Machine-learning estimates, not calculations

{"formula": "P63/mmc ZrNi3 (10-10)/I4/mmm Sr3Ti2O7 (001)", "xc": "ML-predicted r2SCAN+rVV10", "remark": "this method failed a lab check: work of separation", "work of separation per unit area [J/m^2]": 1.43}
{"formula": "P63/mmc zirconium (0001)/Imma BaAg2 (011)", "xc": "ML-predicted r2SCAN+rVV10", "work of separation per unit area [J/m^2]": 1.8}
{"formula": "Im-3m tungsten (110)/P6/mmm aluminum diboride (10-12)", "xc": "ML-predicted r2SCAN+rVV10", "work of separation per unit area [J/m^2]": 4.09}
{"formula": "Cmcm Fe3Al2Si4 (010)/Im-3m lithium (110)", "xc": "ML-predicted r2SCAN+rVV10", "work of separation per unit area [J/m^2]": 2.08}
{"formula": "C2/m Nb2Se (001)/I4/mcm KInTe2 (110)", "xc": "ML-predicted r2SCAN+rVV10", "remark": "this method failed a lab check: work of separation", "work of separation per unit area [J/m^2]": 0.68}
{"formula": "rhodium (001)/tantalum disilicide (11−21) stack", "xc": "ML-predicted r2SCAN+rVV10", "remark": "this method has passed no lab check, and failed one on pairs that react", "interface separation energy [J/m^2]": 5.16}
{"formula": "titanium (0001)/tetragonal zirconia-type zirconia (001) stack", "xc": "ML-predicted r2SCAN+rVV10", "remark": "this method failed a lab check: a work of adhesion's change between two substrates", "interface separation energy [J/m^2]": 3.42}
{"formula": "Pnma Ir3Si4(100) on Cmcm La3TaO7(001)", "xc": "ML-predicted r2SCAN+rVV10", "remark": "this method failed a lab check: work of separation", "work of separation per unit area [J/m^2]": 2.24}
{"formula": "I4/mmm Rb2HgO2 (001)/Fm-3m silver chloride (100)", "xc": "ML-predicted r2SCAN+rVV10", "work of separation per unit area [J/m^2]": 0.34}
{"formula": "P4/nmm PaAs2 (001)/P63/mmc PtSb (10-10)", "xc": "ML-predicted r2SCAN+rVV10", "work of separation per unit area [J/m^2]": 0.77}
{"formula": "Fm-3m gold (100)/I4/mmm titanium trialuminide (101)", "xc": "ML-predicted r2SCAN+rVV10", "work of separation per unit area [J/m^2]": 3.29}
{"formula": "P42/mnm SnO2(110) on F-43m InSb(100)", "xc": "ML-predicted r2SCAN+rVV10", "work of separation per unit area [J/m^2]": 1.18}
{"formula": "Fd-3m YNi2 (100)/P-6m2 tungsten mononitride (10-12)", "xc": "ML-predicted r2SCAN+rVV10", "work of separation per unit area [J/m^2]": 3.91}
{"formula": "Im-3m radium (100)/R-3m LiPb (11-20)", "xc": "ML-predicted r2SCAN+rVV10", "work of separation per unit area [J/m^2]": 1}
{"formula": "Fm-3m Co(100) on P4/mmm CoPt(001)", "xc": "ML-predicted r2SCAN+rVV10", "work of separation per unit area [J/m^2]": 4.72}
{"formula": "P4/mbm Mo3B2 (201)/Pm-3m HoRh (110)", "xc": "ML-predicted r2SCAN+rVV10", "work of separation per unit area [J/m^2]": 3.6}
{"formula": "R-3m CaCN2(01-12) on P3221 SiO2(10-10)", "xc": "ML-predicted r2SCAN+rVV10", "work of separation per unit area [J/m^2]": 2.26}
{"formula": "Pnma barium hydride (001)/I4/mmm praseodymium oxytelluride (101)", "xc": "ML-predicted r2SCAN+rVV10", "work of separation per unit area [J/m^2]": 0.96}
{"formula": "P63/mmc terbium (10-11)/Cmcm Zr3AlN (010)", "xc": "ML-predicted r2SCAN+rVV10", "work of separation per unit area [J/m^2]": 2.96}
{"formula": "Fm-3m ThN(111) on 4H SiC(0001)A", "xc": "ML-predicted r2SCAN+rVV10", "remark": "this method failed a lab check: work of separation", "work of separation per unit area [J/m^2]": 4.45}
{"formula": "Pmmn Ag3Sn (001)/Fm-3m potassium chloride (100)", "xc": "ML-predicted r2SCAN+rVV10", "remark": "this method failed a lab check: work of separation", "work of separation per unit area [J/m^2]": 0.28}
{"formula": "R-3 MgTiO3(01-12) on Pca21 HfO2(210)", "xc": "ML-predicted r2SCAN+rVV10", "work of separation per unit area [J/m^2]": 2}
{"formula": "Pnma zirconium monogermanide (110)/P63/mmc lanthanum (0001)", "xc": "ML-predicted r2SCAN+rVV10", "work of separation per unit area [J/m^2]": 2.25}
{"formula": "P63/mmc NiSb(0001) on R-3m KErS2(0001)", "xc": "ML-predicted r2SCAN+rVV10", "remark": "this method failed a lab check: work of separation", "work of separation per unit area [J/m^2]": 0.49}
{"formula": "P213 cobalt monosilicide (110)/F-43m NbRuSb (110)", "xc": "ML-predicted r2SCAN+rVV10", "remark": "this method failed a lab check: work of separation", "work of separation per unit area [J/m^2]": 3.66}
{"formula": "I41/amd molybdenum monoboride (001)/P4/nmm strontium hydride chloride (001)", "xc": "ML-predicted r2SCAN+rVV10", "remark": "this method failed a lab check: work of separation", "work of separation per unit area [J/m^2]": 0.41}
{"formula": "I4/mmm hafnium dihydride (101)/P4/mmm potassium tetrachloroplatinate (201)", "xc": "ML-predicted r2SCAN+rVV10", "remark": "this method failed a lab check: work of separation", "work of separation per unit area [J/m^2]": 0.4}
{"formula": "Fm-3m ZrO2(110) on Fm-3m RbCl(100)", "xc": "ML-predicted r2SCAN+rVV10", "work of separation per unit area [J/m^2]": 0.42}
{"formula": "Pm-3m TiTc (110)/P63/mmc nickel arsenide (10-10)", "xc": "ML-predicted r2SCAN+rVV10", "work of separation per unit area [J/m^2]": 3.26}
{"formula": "Pmmn Ag3Sn (100)/I4/mcm Zr2Ni (110)", "xc": "ML-predicted r2SCAN+rVV10", "work of separation per unit area [J/m^2]": 2.71}
{"formula": "P-31m lead metaantimonate (10-11)/R-3m cesium oxide (0001)", "xc": "ML-predicted r2SCAN+rVV10", "work of separation per unit area [J/m^2]": 0.61}
{"formula": "Pm-3m ErMg (111)/P63/mmc V2GaC (0001)", "xc": "ML-predicted r2SCAN+rVV10", "work of separation per unit area [J/m^2]": 3.22}